Estimates, from a fitted model

ML-estimated bandgap [eV]:
BAs₀.₉₉P₀.₀₁, 1.80
K₀.₀₁Cs₁.₉₉PtI₆, 1.30
Nb₂Se₂S₃, 0.76
Eu3Y4S9, 1.87
GdNaSe₃, 1.40
Gd₂Fe₀.₉₂Mg₀.₀₈CrO₆, 2.03
K₂ZnC₄O₈, 4.17
GaP₀.₂₉Sb₀.₇₁, 0.98
orthorhombic MnSiAg₂O₄ (Pmn2₁, No. 31), 2.46
Mn₂Cd₃Ga₁₂As₁₂O₅, 1.30
cesium hafnium bromide, 4.20
RbDy2Ag3Se5 (Cmcm), 1.76
LuBiW₂O₉, 3.25
MgVO5, 2.60
orthorhombic KGaCdSe₃ (Cmcm, No. 63), 2.36
Ba2HoNbO6 (C2/m), 3.83
NaVCuO₄, 2.00
CdTe₀.₅S₀.₅, 1.66
YbTaTe2Os, 0.19
copper strontium tin selenide, 1.59
Pr₂NF₃, 3.11
Tl₂Cu₂Sn₀.₉₇Si₀.₀₃S₄, 1.45
Li₄Zn₂Si₃O₁₀, 6.25
K₃Bi₀.₇₃Sb₁.₂₇I₉, 1.79
Pr₂FeCoO₅.₇S₀.₃, 1.51
Ba₂SnTe₀.₉Se₀.₁O₆, 3.30
Lu0.9Gd0.1PO4, 8.47
Li₄.₄₄Fe₀.₅₆TeO₆, 2.88
Cd₀.₇₂Mg₀.₂₈Se, 2.39
CsSrPSe₄, 2.79
CaC7N10, 4.78
Al₀.₂₅Ga₁.₇₅O₃, 5.14